Machine-learning estimates, not calculations

cubic RbI(110)/monoclinic BiVO$_{4}$(010) was studied in ML-r²SCAN+rVV10, where its interface separation energy equals 0.35 J/m². Pm-3m LuPd(110) on P-3m1 ZrTe2(0001) was studied in ML-r²SCAN+rVV10, where its interface separation energy equals 1.56 J/m². hexagonal WC(11$\bar{2}$0)/loellingite FeAs$_{2}$(010) was studied in ML-r²SCAN+rVV10 (remark: this method failed a lab check: work of separation), where its interface separation energy equals 3.68 J/m². Within ML-r²SCAN+rVV10, Pm-3m TbZn(111) on P63/mmc Hf3Al3C5(0001) is found to have an interface separation energy of 2.67 J/m². Within ML-r²SCAN+rVV10, hexagonal TaS$_{2}$(0001)/tetragonal Ba$_{2}$ZnN$_{2}$(110) (remark: this method failed a lab check: work of separation) is found to have an interface separation energy of 0.99 J/m². Im-3m Li(100) on Pnma Sr2Ge(100) was studied in ML-r²SCAN+rVV10 (remark: this method failed a lab check: work of separation), where its interface separation energy equals 0.85 J/m². Within ML-r²SCAN+rVV10, CsCl-type PrCd(100)/fcc Au(100) is found to have an interface separation energy of 3.02 J/m². Within ML-r²SCAN+rVV10, tetragonal NbAs(101)/hexagonal Be(0001) is found to have an interface separation energy of 2.65 J/m². Within ML-r²SCAN+rVV10, the baryte-structured BaSO$_{4}$(100)/Ta(110) interface (remark: this method failed a lab check: a work of adhesion's change between two substrates) is found to have a work of interfacial separation per unit area of 0.81 J/m². cubic LaTe(100)/C49 ZrSi$_{2}$(010) was studied in ML-r²SCAN+rVV10, where its interface separation energy equals 1.97 J/m². Within ML-r²SCAN+rVV10, the C40-structured TaSi$_{2}$(0001)/Bi(0001) interface (remark: this method has passed no lab check, and failed one on pairs that react) is found to have a work of interfacial separation per unit area of 1.23 J/m². Within ML-r²SCAN+rVV10, monoclinic CuAl(10$\bar{1}$)/tetragonal Ti$_{4}$O$_{5}$(100) is found to have an interface separation energy of 2.06 J/m². Within ML-r²SCAN+rVV10, Pm-3m HoRh(110) on Fm-3m Rb2TeCl6(110) (remark: this method failed a lab check: work of separation) is found to have an interface separation energy of 1.81 J/m². Within ML-r²SCAN+rVV10, antiperovskite Sr$_{3}$BiN(100)/rhombohedral CdCN$_{2}$(01$\bar{1}$2) is found to have an interface separation energy of 0.99 J/m². Within ML-r²SCAN+rVV10, Pmn21 Ag3PSe4(010) on I-42d AgAlSe2(101) is found to have an interface separation energy of 0.37 J/m². Within ML-r²SCAN+rVV10, tetragonal CaO$_{2}$(001)/antiperovskite K$_{3}$OI(100) is found to have an interface separation energy of 0.81 J/m².